# Properties predicted by machine learning for known or invented materials (not first-principles results)

Q: What does ML-DFT-LDA give for SrNi2Cu4 (space group No. 139)?
A: The incompressibility is 131 GPa.